Output of a DFT surrogate for known or invented materials (not simulated directly):

crystal, space group, method, dielectric loss factor ε″ at 633 nm wavelength
Ta30Be7Si21S10, #129, ML-r2SCAN, 17.7